Formula; Method; Remark; Unrelaxed work of separation [J/m²]
Be3Ca on amorphous HfO2; ML-r²SCAN; a learned potential made the glass; 2.78
ReRh gate on a-Al₂O₃, with 2 O/nm² at the interface; ML-r²SCAN; a learned potential made the glass; 1.76
largely disordered Ag₃Ru gate on a-Al₂O₃; ML-r²SCAN; a learned potential made the glass; 0.93
crystalline WAlC₂ gate on a-Al₂O₃, with 7 O/nm² at the interface; ML-r²SCAN; a learned potential made the glass; 2.05
W₃Nb gate on a-ZrO₂; ML-r²SCAN; a learned potential made the glass; 3.28
largely disordered AuHf gate on a-Al₂O₃; ML-r²SCAN; a learned potential made the glass; 3.37
largely disordered LaSr on amorphous ZrO2 with 7 O/nm² between them; ML-r²SCAN; a learned potential made the glass; 3.83
largely disordered NiSr gate on a-HfO₂; ML-r²SCAN; a learned potential made the glass; 2.91
Sb₃Zr gate on a-Al₂O₃; ML-r²SCAN; a learned potential made the glass; 0.49
Sb₃Pb gate on a-HfO₂, with 4.5 O/nm² at the interface; ML-r²SCAN; a learned potential made the glass; 2.05
CoTi on amorphous HfO2; ML-r²SCAN; a learned potential made the glass; 3.41
Cr₃V gate on a-HfO₂; ML-r²SCAN; a learned potential made the glass; 3.20
La₃Tl gate on a-ZrO₂; ML-r²SCAN; a learned potential made the glass; 3.58
Ca₃Mn gate on a-SiO₂; ML-r²SCAN; a learned potential made the glass; 3.01
Ti₃Ru gate on a-SiO₂; ML-r²SCAN; a learned potential made the glass; 3.02
SiY gate on a-Al₂O₃, with 2 O/nm² at the interface; ML-r²SCAN; a learned potential made the glass; 2.69
crystalline Zr3Nb on amorphous Al2O3; ML-r²SCAN; a learned potential made the glass; 3.98
crystalline BeZr gate on a-ZrO₂, with 7 O/nm² at the interface; ML-r²SCAN; a learned potential made the glass; 3.28
RhIr gate on a-Al₂O₃; ML-r²SCAN; a learned potential made the glass; 1.40
TaPd gate on a-ZrO₂; ML-r²SCAN; a learned potential made the glass; 2.61
OsRh gate on a-ZrO₂; ML-r²SCAN; a learned potential made the glass; 1.96
crystalline Zr3W on amorphous HfO2; ML-r²SCAN; a learned potential made the glass; 3.71
largely disordered TaCr gate on a-Al₂O₃, with 7 O/nm² at the interface; ML-r²SCAN; a learned potential made the glass; 2.14
Mg₃Be gate on a-SiO₂; ML-r²SCAN; a learned potential made the glass; 1.23